Formula	Space group	Method	ΔHf [eV atom⁻¹]
InFe6Ni3Sn4Ru2	P1	ML-DFT (r2SCAN)	0.0
Ba3Rh8Se16	Cmmm	ML-DFT (r2SCAN)	-0.9